1. Si2ON2 [Pbcn]: ML-r2SCAN α_h 2.48
2. monoclinic AgAl5Te8 [C2, monoclinic]: ML-r²SCAN+rVV10 and r²SCAN α_h 0.58
3. monoclinic La10Te7SeN2O4 [P2/m, monoclinic]: ML-r2SCAN α_h 1.94
4. rhombohedral LiPd2O3 [R-3m, rhombohedral]: ML-r2SCAN α_h 1.20
5. monoclinic Sr2ZnSnS4 [P2/m, monoclinic]: ML-r²SCAN+rVV10 and r²SCAN α_h 2.54
6. monoclinic Cu(C4H4N2)(SCN) [P21, monoclinic]: ML-r²SCAN+rVV10 and r²SCAN α_h 1.99
7. Na2HfSeS2 [P63mc]: ML-r²SCAN+rVV10 and r²SCAN α_h 2.48
8. orthorhombic Y2SeS2 [Immm, orthorhombic]: ML-r2SCAN α_h 1.63
9. monoclinic Sm2DyEr9Po12O6 [P2/c, monoclinic]: ML-r2SCAN α_h 1.09
10. orthorhombic NaCa2TcN4 [Pmn21, orthorhombic]: ML-r2SCAN α_h 4.6
11. triclinic GaPSeS3 [P1, triclinic]: ML-r²SCAN+rVV10 and r²SCAN α_h 1.13
12. monoclinic Y7Zn6GaTeO17 [P21, monoclinic]: ML-r2SCAN α_h 4.4
13. Sr2TeAs2 [Cmc21]: ML-r²SCAN+rVV10 and r²SCAN α_h 0.90
14. hexagonal Cs2Te2 [P-62m, hexagonal]: ML-r²SCAN+rVV10 and r²SCAN α_h 3.7
15. cubic Ag3ReO4Se [P213, cubic]: ML-r2SCAN α_h 4.5
16. rhombohedral MgZnTeS [R3m, rhombohedral]: ML-r²SCAN+rVV10 and r²SCAN α_h 0.89
17. B7AlSb8 [P21/m]: ML-r²SCAN+rVV10 and r²SCAN α_h 0.0156
18. monoclinic SrHfSnO5 [C2/c, monoclinic]: ML-r2SCAN α_h 5.8
19. YbMgAl2Ga2Se4S4 [Cccm]: ML-r²SCAN+rVV10 and r²SCAN α_h 8.2
20. orthorhombic Sr2CaAs2 [Ibam, orthorhombic]: ML-r2SCAN α_h 1.81
21. Bi2MgSnO6 [C2/c]: ML-r2SCAN α_h 4.3
22. monoclinic tin(IV) selenite (Sn(SeO3)2) [P21/c, monoclinic]: ML-r2SCAN α_h 5.2
23. triclinic La5Bi11O24 [P1, triclinic]: ML-r2SCAN α_h 5.5
24. trigonal K3CsP2O6F2 [P-3m1, trigonal]: ML-r2SCAN α_h 13.7